Machine-learning estimates, not calculations

With ML-HSE06, we obtain for vacancy-assisted diffusion of substitutional O on C sites in 3C-silicon carbide [F-43m, No. 216] (charge state 0) a migration barrier of 3.98 eV.

With ML-estimated r²SCAN, we obtain for Co diffusing interstitially in tetragonal zirconium oxide [P4_2/nmc, No. 137] (charge state 0) a migration barrier of 1.56 eV.

Calculations on S diffusing interstitially in bixbyite scandium(III) oxide [Ia-3, No. 206] (charge state 0) with ML-estimated HSE06 yield a migration barrier of 1.47 eV.

Calculations on Cr migration by the interstitial mechanism in BN [P63/mmc] (hexagonal, charge +3) with ML-r²SCAN yield a migration barrier of 0.87 eV.

With surrogate HSE06, we obtain for Al migration by the interstitial mechanism in InGaAs2 [P-4m2] (ordered zinc-blende, charge +1) a migration barrier of 0.95 eV.

Calculations on I migration by the interstitial mechanism in CdTe [F-43m] (zinc-blende, charge +1) with ML-estimated r²SCAN yield a migration barrier of 0.68 eV.

Calculations on Ti diffusing interstitially in wurtzite aluminum nitride [P6_3mc, No. 186] (charge state +1) with surrogate r²SCAN yield a migration barrier of 2.15 eV.

With ML-r²SCAN, we obtain for vacancy-assisted diffusion of substitutional As on Ca sites in fluorite-type calcium fluoride [Fm-3m, No. 225] (charge state +1) a migration barrier of 2.23 eV.

With ML-HSE06, we obtain for vacancy-assisted diffusion of substitutional N on O sites in α-quartz germanium oxide [P3_121, No. 152] (charge state +3) a migration barrier of 2.58 eV.

With surrogate r²SCAN, we obtain for S migration by the interstitial mechanism in Al2O3 [C2/m] (θ-phase, charge +2) a migration barrier of 0.84 eV.

Calculations on Mg migration by the interstitial mechanism in ZnTe [F-43m] (zinc-blende, charge +2) with estimated HSE06 yield a migration barrier of 0.75 eV.

With ML-predicted r²SCAN, we obtain for vanadium migration by the interstitial mechanism in BAs [F-43m] (zinc-blende, charge +1) a migration barrier of 2.46 eV.

With ML-HSE06, we obtain for Te migration by the interstitial mechanism in Ga2O3 [C2/m] (β-phase, charge +6) a migration barrier of 2.41 eV.

With estimated r²SCAN, we obtain for Br diffusing interstitially in monoclinic hafnium dioxide [P2_1/c, No. 14] (charge state +3) a migration barrier of 2.39 eV.

Calculations on Ru diffusing interstitially in diamond-cubic carbon [Fd-3m, No. 227] (charge state +1) with estimated r²SCAN yield a migration barrier of 3.27 eV.

Calculations on Bi diffusing interstitially in bulk 2H-tungsten diselenide [P6_3/mmc, No. 194] (charge state -1) with ML-HSE06 yield a migration barrier of 1.49 eV.